Formula & Functional & Interfacial dipole energy [eV] \\
\hline
I4/mcm TlInSe2(110) on Pnma BaI2(100) & ML-r2SCAN+rVV10 & -0.3 \\
GaAs(100) (F-43m)/NaMgAs(001) (P4/nmm) interface & ML-r2SCAN+rVV10 & 2.4 \\
Pbcn W2C(101) on Pm-3m SrTiO3(110) & ML-r2SCAN+rVV10 & 0.4 \\
Ag(100) (Fm-3m)/La₂Zr₂O₇(110) (Fd-3m) interface & ML-r2SCAN+rVV10 & 1.1 \\
TaNi₃(001) (Pmmn)/GaN(11-20) (P6₃mc) interface & ML-r2SCAN+rVV10 & 0.4 \\
CrSBr(001) (Pmmn)/BaO₂(001) (I4/mmm) interface & ML-r2SCAN+rVV10 & 0.8 \\
CaSO₄(010) (Cmcm)/GaN(110) (F-43m) interface & ML-r2SCAN+rVV10 & -0.5 \\
GeS(100) (Pnma)/ZnGeAs₂(101) (I-42d) interface, lattice match 2 & ML-r2SCAN+rVV10 & -0.1 \\
Pm-3m ScPt(110) on P-4m2 CdZnTe2(112) [zincblende (110)] & ML-r2SCAN+rVV10 & -0.5 \\
Y₂C₃(110) (I-43d)/Rb₂O(110) (Fm-3m) interface & ML-r2SCAN+rVV10 & 2.4 \\
CuGaSe₂(101) (I-42d)/MgRh₂O₄(110) (Fd-3m) interface & ML-r2SCAN+rVV10 & 0.2 \\
P-3m1 La2O3(0001) on Pnma SnS(100) & ML-r2SCAN+rVV10 & -0.7 \\
HfSiS(001) (P4/nmm)/ZnO(10-10) (P6₃mc) interface & ML-r2SCAN+rVV10 & 0.0 \\
KBr(100) (Fm-3m)/OsSi(110) (P2₁3) interface & ML-r2SCAN+rVV10 & -1.8 \\
GeO₂(100) (P4₂/mnm)/Ca₃BiN(110) (Pm-3m) interface & ML-r2SCAN+rVV10 & 3.4 \\
Fe₃Si(111) (Fm-3m)/Se(10-10) (P3₁21) interface & ML-r2SCAN+rVV10 & -1.1 \\
R-3m Ca2PI(10-14) on Cmc21 SrBi2Ta2O9(100) & ML-r2SCAN+rVV10 & -1.8 \\
Fm-3m NaF(100) on P63/mmc MnTe(10-12) & ML-r2SCAN+rVV10 & -1.7 \\
InSe(0001) (P-6m2)/ZnF₂(100) (P4₂/mnm) interface & ML-r2SCAN+rVV10 & -0.2 \\
Fm-3m Rh(111) on I-42d CuGaSe2(101), fit 2 & ML-r2SCAN+rVV10 & 0.3 \\
YSi₂(101) (I4₁/amd)/WSe₂(0001) (P6₃/mmc) interface & ML-r2SCAN+rVV10 & -0.3 \\
Lu₂SiO₅(10-1) (C2/c)/ZrO₂(110) (Pca2₁) interface & ML-r2SCAN+rVV10 & 1.0 \\
Ta₂Si(101) (I4/mcm)/Ca₂ZnN₂(001) (I4/mmm) interface & ML-r2SCAN+rVV10 & 2.7 \\
WP₂(010) (Cmc2₁)/ZnS(100) (F-43m) interface, lattice match 2 & ML-r2SCAN+rVV10 & -0.4 \\